Estimates for ideal, clean interfaces

compound  functional  remark  result
I4/mcm W2B (211) on a P4/nmm LaCuOS (001) substrate  surrogate r2SCAN+rVV10  this method failed a lab check: work of separation  work of separation (WoS) 2.68 J m⁻²
Fm-3m Th (111) on a Pnma PtGe (101) substrate  surrogate r2SCAN+rVV10  -  work of separation (WoS) 3.21 J m⁻²
P6222 TaGe2 (0001) on a P-3m1 ZrSe2 (0001) substrate  surrogate r2SCAN+rVV10  this method failed a lab check: work of separation  work of separation (WoS) 0.76 J m⁻²
Fm-3m Au (111) on a Fm-3m ScS (100) substrate  surrogate r2SCAN+rVV10  -  work of separation (WoS) 1.82 J m⁻²
Fm-3m NiSi2 (111) on a P-3m1 SrZn2As2 (10-11) substrate  surrogate r2SCAN+rVV10  this method failed a lab check: work of separation  work of separation (WoS) 0.88 J m⁻²
I-42d SiO2(001) on P4/mbm RbAlF4(001)  surrogate r2SCAN+rVV10  -  work of separation (WoS) 1.04 J m⁻²
P4/mbm V3B2 (100) on a Fd-3m ZnCr2O4 (100) substrate  surrogate r2SCAN+rVV10  this method failed a lab check: work of separation  work of separation (WoS) 4.38 J m⁻²
F-43m SiGe (110) on a P4/nmm LaOCl (001) substrate  surrogate r2SCAN+rVV10  -  work of separation (WoS) 0.24 J m⁻²
P-43m Cu3NbS4 (100) on a P-43m Cu3TaS4 (100) substrate  surrogate r2SCAN+rVV10  -  work of separation (WoS) 1.26 J m⁻²
P21212 Pd7Se4 (100) on a P-31m BaSb2O6 (10-12) substrate  surrogate r2SCAN+rVV10  this method failed a lab check: work of separation  work of separation (WoS) 1 J m⁻²
Fddd TiSi2(010) on P6222 NbGe2(0001)  surrogate r2SCAN+rVV10  -  work of separation (WoS) 3.72 J m⁻²
Im-3m Mo (100) on an Im-3m Ir3Ge7 (100) substrate  surrogate r2SCAN+rVV10  -  work of separation (WoS) 4.13 J m⁻²
P63/mcm Zr5Al3C (10-11) on a Pm-3m SrMg (110) substrate  surrogate r2SCAN+rVV10  -  work of separation (WoS) 1.81 J m⁻²
Fm-3m Co2MnAl (100) on a Fm-3m Cu (111) substrate  surrogate r2SCAN+rVV10  -  work of separation (WoS) 3.4 J m⁻²
Cr (110)/SrHfO3 (001) (orthorhombic perovskite structure)  surrogate r2SCAN+rVV10  this method failed a lab check: a work of adhesion's change between two substrates  interfacial cleavage energy 2.11 J m⁻²
R-3c PrAlO3 (01-12) on a P21/m ZrSe3 (001) substrate  surrogate r2SCAN+rVV10  -  work of separation (WoS) 0.71 J m⁻²
Pm-3m MgPd (110) on a P-3m1 CaMg2Sb2 (10-11) substrate  surrogate r2SCAN+rVV10  this method failed a lab check: work of separation  work of separation (WoS) 1.16 J m⁻²
Pnma Ni2Si (100) on a Fm-3m CdF2 (110) substrate  surrogate r2SCAN+rVV10  this method failed a lab check: work of separation  work of separation (WoS) 1.25 J m⁻²
Im-3m Cs (100) on a P-31c Ti3O (0001) substrate  surrogate r2SCAN+rVV10  -  work of separation (WoS) 0.82 J m⁻²
I222 Ag2BaSnSe4 (010) on a Fm-3m Li2S (111) substrate  surrogate r2SCAN+rVV10  -  work of separation (WoS) 0.25 J m⁻²
Im-3m Mo(110) on P6/mmm NdGa2(10-11)  surrogate r2SCAN+rVV10  -  work of separation (WoS) 3.43 J m⁻²
Pm-3m BaMoO3 (100) on a Pnnm CrB4 (100) substrate  surrogate r2SCAN+rVV10  -  work of separation (WoS) 3.78 J m⁻²
R-3m KDyS2(0001) on Fd-3m Si(111)  surrogate r2SCAN+rVV10  -  work of separation (WoS) 0.45 J m⁻²
Fm-3m Au (100) on a R-3c GaF3 (10-14) substrate  surrogate r2SCAN+rVV10  this method failed a lab check: work of separation  work of separation (WoS) 0.52 J m⁻²
C2 Ni5Ge3 (100) on a F-43m ThNiSn (100) substrate  surrogate r2SCAN+rVV10  this method failed a lab check: work of separation  work of separation (WoS) 2.97 J m⁻²
Cmcm InVO4(010) on P63/mmc MoS2(0001)  surrogate r2SCAN+rVV10  -  work of separation (WoS) 0.28 J m⁻²
P6/mmm YSi2 (11-20) on a P63/mcm Sc5Si3 (0001) substrate  surrogate r2SCAN+rVV10  -  work of separation (WoS) 2.36 J m⁻²
F-43m CuBr (100) on a Fd-3m C (100) substrate  surrogate r2SCAN+rVV10  -  work of separation (WoS) 2 J m⁻²
P4/mmm MnPt(110) on P63/mmc TaS2(0001)  surrogate r2SCAN+rVV10  -  work of separation (WoS) 1.65 J m⁻²
I4/mmm TiAl3 (001) on a C2/m Ta2Te3 (20-1) substrate  surrogate r2SCAN+rVV10  -  work of separation (WoS) 1.14 J m⁻²
P4/mmm TaRu (101) on a P42/mnm SnO2 (100) substrate  surrogate r2SCAN+rVV10  this method failed a lab check: work of separation  work of separation (WoS) 3.39 J m⁻²
R-3m RbTmO2 (0001) on a Pbca PdSe2 (001) substrate  surrogate r2SCAN+rVV10  -  work of separation (WoS) 0.45 J m⁻²